Machine-learning estimates, not calculations

alpha-Al<sub>2</sub>O<sub>3</sub>, vacancy-manganese pair (V<sub>Al</sub>–Mn<sub>Al</sub>) | ML-estimated hybrid DFT (HSE06) (remark: shallow levels aren't counted) | trap level E<sub>t</sub> − E<sub>v</sub> (0/+1): 1.04 eV
4H-SiC, manganese-beryllium pair (Mn<sub>i</sub>–Be<sub>Si</sub>) | ML-hybrid DFT (HSE06) | complex binding energy (energy cost of separating the pair) for Be<sub>Si</sub><sup>×</sup> + Mn<sub>i</sub><sup>••</sup> ⇌ (Be<sub>Si</sub>–Mn<sub>i</sub>)<sup>••</sup>: 3.13 eV
ceria (CeO<sub>2</sub>), zirconium-iodine pair (Zr<sub>Ce</sub>–I<sub>O</sub>) | ML-estimated hybrid DFT (HSE06) | complex binding energy (energy cost of separating the pair) for I<sub>O</sub><sup>•</sup> + Zr<sub>Ce</sub><sup>×</sup> ⇌ (I<sub>O</sub>–Zr<sub>Ce</sub>)<sup>•</sup>: 0.93 eV
anatase (TiO<sub>2</sub>), silicon-nitrogen pair (Si<sub>Ti</sub>–N<sub>O</sub>) | ML-predicted hybrid DFT (HSE06) (remark: shallow levels aren't counted) | trap level E<sub>t</sub> − E<sub>v</sub> (+5/+7): 1.37 eV
ZnGaInO<sub>4</sub> (space group P2/m, no. 10), lithium-hafnium pair (Li<sub>Zn</sub>–Hf<sub>Ga</sub>), compositionally ordered alloy | surrogate hybrid DFT (HSE06) | complex binding energy (energy cost of separating the pair) for neutral defects: 2.91 eV
rock-salt TiN, diffusion of nitrogen-site hydrogen via nitrogen vacancies | ML-predicted DFT (r2SCAN) | migration barrier: 2.31 eV
zinc-blende SiGe, lithium-scandium pair (Li<sub>i</sub>–Sc<sub>Ge</sub>), compositionally ordered alloy | ML-predicted hybrid DFT (HSE06) | complex binding energy (energy cost of separating the pair) for neutral defects: 1.67 eV
alpha-quartz SiO<sub>2</sub>, iodine-hafnium pair (I<sub>O</sub>–Hf<sub>Si</sub>) | ML-estimated hybrid DFT (HSE06) (remark: shallow levels aren't counted) | trap level E<sub>t</sub> − E<sub>v</sub> (+2/+3): 0.44 eV
wurtzite GaN (space group P63mc), Y on Ga's site next to a vacancy of Ga | ML-estimated hybrid DFT (HSE06) | complex binding energy (energy cost of separating the pair) for Y<sub>Ga</sub><sup>×</sup> + V<sub>Ga</sub>′′′ ⇌ (Y<sub>Ga</sub>–V<sub>Ga</sub>)′′′: 0.57 eV
hexagonal La<sub>2</sub>O<sub>3</sub>, silicon-boron pair (Si<sub>La</sub>–B<sub>La</sub>) | ML-hybrid DFT (HSE06) (remark: shallow levels aren't counted) | trap level E<sub>t</sub> − E<sub>v</sub> (+1/+2): 0.8 eV
wurtzite BeO, diffusion of oxygen-site fluorine via oxygen vacancies, q = +1 | ML-predicted DFT (r2SCAN) | migration barrier: 4.72 eV
monoclinic ZrO<sub>2</sub>, indium-carbon pair (In<sub>Zr</sub>–C<sub>O</sub>) | surrogate hybrid DFT (HSE06) (remark: shallow levels aren't counted) | trap level E<sub>t</sub> − E<sub>v</sub> (+3/+5): 2.55 eV
rhombohedral YOF, diffusion of interstitial sodium, q = +1 | ML-estimated DFT (r2SCAN) | migration barrier: 1.97 eV
zinc-blende InP, silicon-carbon pair (Si<sub>In</sub>–C<sub>In</sub>) | ML-hybrid DFT (HSE06) | complex binding energy (energy cost of separating the pair) for C<sub>In</sub>′ + Si<sub>In</sub><sup>•</sup> ⇌ (C<sub>In</sub>–Si<sub>In</sub>)<sup>×</sup>: 0.52 eV
CuAu-I ordered GaInAs<sub>2</sub> (space group P-4m2, no. 115), vacancy-boron pair (V<sub>Ga</sub>–B<sub>In</sub>), compositionally ordered alloy | ML-estimated hybrid DFT (HSE06) | complex binding energy (energy cost of separating the pair) for neutral defects: 0.08 eV
cubic BAs (space group F-43m), Al on B's site next to Ba on B's site | ML-hybrid DFT (HSE06) | complex binding energy (energy cost of separating the pair) for Al<sub>B</sub><sup>×</sup> + Ba<sub>B</sub><sup>•</sup> ⇌ (Al<sub>B</sub>–Ba<sub>B</sub>)<sup>•</sup>: 0.38 eV